Surrogate-model predictions

## cubic TiW (110) [bcc (110)] on a marcasite-type CuSe2 (010) substrate
ML-predicted r²SCAN+rVV10 results
work of separation: 3.7 J/m^2

## monoclinic HfSe3 (001) on a cubic GaN (110) substrate
ML-predicted r²SCAN+rVV10 results
work of separation: 0.4 J/m^2

## tetragonal InGaAs2 (100) [zincblende (110)] on an orthorhombic TlF (001) substrate
ML-predicted r²SCAN+rVV10 results
work of separation: 0.4 J/m^2

## tetragonal TiSb2 (101) on an AlB2-type ThNi2 (10-10) substrate
ML-predicted r²SCAN+rVV10 results
work of separation: 3.2 J/m^2

## CsCl-type YbIn (100) on an orthorhombic Pd3B (001) substrate
ML-predicted r²SCAN+rVV10 results
work of separation: 2.9 J/m^2

## P-3m1 ZrTe2(0001) on P-3m1 SrZn2P2(0001)
ML-predicted r²SCAN+rVV10 results
remark: this method failed a lab check: work of separation
work of separation: 0.6 J/m^2

## I4/mmm TiAl3(101) on P63/mmc Cd(0001)
ML-predicted r²SCAN+rVV10 results
work of separation: 1.9 J/m^2

## Fm-3m NaCl(100) on P41212 MgAs4(101)
ML-predicted r²SCAN+rVV10 results
work of separation: 0.4 J/m^2

## cubic LaAlO3 (110) on a cubic Li2Se (110) substrate
ML-predicted r²SCAN+rVV10 results
work of separation: 0.8 J/m^2

## orthorhombic SrCaGe (001) on a tetragonal SnO2 (100) substrate
ML-predicted r²SCAN+rVV10 results
work of separation: 1.9 J/m^2

## P63/mmc Ru2B3(10-12) on Pm-3m Ni3Si(110)
ML-predicted r²SCAN+rVV10 results
work of separation: 4.8 J/m^2

## cubic LaPt2 (111) on a tetragonal Hf3Si2 (110) substrate
ML-predicted r²SCAN+rVV10 results
work of separation: 3.6 J/m^2

## cubic CaO (100) on a trirutile ZnSb2O6 (100) substrate
ML-predicted r²SCAN+rVV10 results
work of separation: 0.7 J/m^2

## trigonal Ta2C (01-11) on a fcc Rh (111) substrate
ML-predicted r²SCAN+rVV10 results
work of separation: 5 J/m^2

## Td-WTe2 (001) on a monoclinic ZnV2O6 (001) substrate
ML-predicted r²SCAN+rVV10 results
remark: this method failed a lab check: work of separation
work of separation: 0.2 J/m^2

## trigonal TiSe2 (0001) on a fcc Pt (100) substrate
ML-predicted r²SCAN+rVV10 results
work of separation: 1.6 J/m^2

## hexagonal WC (11-20) on a tetragonal TaTe4 (100) substrate
ML-predicted r²SCAN+rVV10 results
work of separation: 1.5 J/m^2

## cubic ZrN (100) on an AuCu3-type TmIn3 (100) substrate
ML-predicted r²SCAN+rVV10 results
work of separation: 2.2 J/m^2

## Fd-3m Ge(111) on P-3m1 CaMg2Bi2(0001)
ML-predicted r²SCAN+rVV10 results
work of separation: 1.2 J/m^2

## Fd-3m NdPt2(110) on Pm-3m LaZn(110)
ML-predicted r²SCAN+rVV10 results
work of separation: 2.9 J/m^2

## hexagonal Sr (0001) on a hexagonal Y5Ge3 (0001) substrate
ML-predicted r²SCAN+rVV10 results
work of separation: 1.4 J/m^2

## cubic V3Ge (100) on a cubic K2PtCl6 (100) substrate
ML-predicted r²SCAN+rVV10 results
remark: this method failed a lab check: work of separation
work of separation: 1.6 J/m^2

## cubic YbHg (100) on a tetragonal ZrH2 (112) substrate
ML-predicted r²SCAN+rVV10 results
work of separation: 1.9 J/m^2

## rhombohedral RbLaSe2 (0001) on a wurtz-stannite Cu2HgSiSe4 (010) substrate
ML-predicted r²SCAN+rVV10 results
work of separation: 0.2 J/m^2

## L12 Ni3Si (100) on a cubic LaN (100) substrate
ML-predicted r²SCAN+rVV10 results
remark: this method failed a lab check: work of separation
work of separation: 2.4 J/m^2

## Pm-3m HoMg(110) on Im-3m Mo(110)
ML-predicted r²SCAN+rVV10 results
work of separation: 3.1 J/m^2

## orthorhombic PtSi (101) on a tetragonal YSi2 (103) substrate
ML-predicted r²SCAN+rVV10 results
work of separation: 2.2 J/m^2

## orthorhombic ScGe (001) on a B2 VTc (110) substrate
ML-predicted r²SCAN+rVV10 results
work of separation: 3.4 J/m^2

## Na (110) on top of CuAl2-structured Ta2Si (101)
ML-predicted r²SCAN+rVV10 results
remark: this method has passed no lab check, and failed one on pairs that react
work of separation: 1.2 J/m^2

## tetragonal CrO2 (100) on an orthorhombic BaZnOS (110) substrate
ML-predicted r²SCAN+rVV10 results
remark: this method failed a lab check: work of separation
work of separation: 1.5 J/m^2

## orthorhombic Hf3AlN (010) on a cubic RbCaF3 (100) substrate
ML-predicted r²SCAN+rVV10 results
remark: this method failed a lab check: work of separation
work of separation: 1.2 J/m^2

## P63/mmc Os(0001) on Fm-3m GeTe(111)
ML-predicted r²SCAN+rVV10 results
remark: this method failed a lab check: work of separation
work of separation: 1.9 J/m^2